{"formula": "tetragonal potassium platinum vanadium sulfide KPtVS4", "sg": "#136", "case": "Li_{i}", "xc": "ML-HSE06", "remark": "further charges may be stable", "E(0/+) - E_VBM [eV]": 1.61}
{"formula": "monoclinic copper cadmium gallium sulfide CuCdGaS3", "sg": "#8", "case": "Mg_{Cu}", "xc": "ML-HSE06", "remark": "further charges may be stable", "E(0/+) - E_VBM [eV]": 1.38}
{"formula": "monoclinic V6Y2LaRb9O24", "sg": "#14", "case": "Vac_{O}", "xc": "ML-DD-RSH-CAM", "remark": "further charges may be stable", "E(0/+) - E_VBM [eV]": 5.70}
{"formula": "Mg2Ti3O8", "sg": "P4332", "case": "Cr on Mg's site", "xc": "ML-r2SCAN with HSE06 band edges", "remark": "further charges may be stable", "E(0/+) - E_VBM [eV]": 4.12}
{"formula": "orthorhombic copper magnesium vanadium oxide CuMgVO4", "sg": "#63", "case": "Mo_{V}", "xc": "ML-HSE06", "remark": "further charges may be stable", "E(0/+) - E_VBM [eV]": 1.66}
{"formula": "trigonal barium strontium antimonide BaSr2Sb2", "sg": "#164", "case": "Ba_{Sr}", "xc": "ML-r2SCAN+rVV10 with HSE06 band edges", "remark": "further charges may be stable", "E(0/+) - E_VBM [eV]": 0.01}
{"formula": "monoclinic barium bismuth oxide Ba2Bi2O5", "sg": "#11", "case": "V_{O}", "xc": "ML-DD-RSH-CAM", "remark": "further charges may be stable", "E(0/+) - E_VBM [eV]": 2.66}
{"formula": "HgIn4As4Se", "sg": "R3m", "case": "C on As's site", "xc": "ML-HSE06", "remark": "further charges may be stable", "E(0/+) - E_VBM [eV]": 0.01}